Output of a DFT surrogate (not simulated directly):

We ran ML-r²SCAN on KLiHgS2 (I-4m2, no. 119) and found that its shear modulus is 15.6 GPa.

We ran ML-r²SCAN on Ca6Y3Mg2ScIn36 (Cm, no. 8) and found that its shear modulus is 19.0 GPa.

When Ca2Mg3AgSb4 (P-3m1, no. 164) is calculated with ML-r²SCAN, the shear modulus is 18.5 GPa.

When La2PtGa (P3m1, no. 156) is calculated with ML-r²SCAN, the shear modulus is 12.8 GPa.

When ZnTiB6N6F6 (P312, no. 149) is calculated with ML-r²SCAN, the shear modulus is 43.7 GPa.

We ran ML-r²SCAN on Ta4MoSb4 (I4/m, no. 87) and found that its shear modulus is 56 GPa.

When NaSnAuI4 (I-4, no. 82) is calculated with ML-r²SCAN+rVV10, the shear modulus is 4.01 GPa.

We ran ML-r²SCAN on MgSn23 (Pm-3n, no. 223) and found that its shear modulus is 18.8 GPa.

We ran ML-r²SCAN+rVV10 on C7H7CoNO6 (C2/c, no. 15) and found that its shear modulus is 15.6 GPa.

When Sc2IrPt (Fm-3m, no. 225) is calculated with ML-r²SCAN+rVV10, the shear modulus is 41.4 GPa.

When Mg6Tl3Ni2Bi21Pt (P-6m2, no. 187) is calculated with ML-r²SCAN+rVV10, the shear modulus is 11.3 GPa.

When LiPdSi2 (Pnma, no. 62) is calculated with ML-r²SCAN, the shear modulus is 46.7 GPa.

When silver(III) fluoride (AgF3) (C2/c, no. 15) is calculated with ML-r²SCAN, the shear modulus is 12.5 GPa.

We ran ML-r²SCAN on V8Ga4CN3 (P-3m1, no. 164) and found that its shear modulus is 117 GPa.

We ran ML-r²SCAN+rVV10 on VNi2SnTe4Pd2 (I4/mmm) and found that its shear modulus is 31.6 GPa.

We ran ML-r²SCAN on La6Rh3Au (P21/m) and found that its shear modulus is 12.7 GPa.